Rough figures, taken from calculations and perturbed at random

Formula	Symmetry	System	Functional	Result
monoclinic ZrO2	-	niobium atom occupying a zirconium site paired with a V_O vacancy	approximate HSE06	+2/+1 charge-state transition energy above the VBM 3.9 eV
HfZrO4	Pc	F_O substitution paired with La substituting for Hf, an ordered alloy	approximate HSE06	ε(0/-1) − E_V 5.12 eV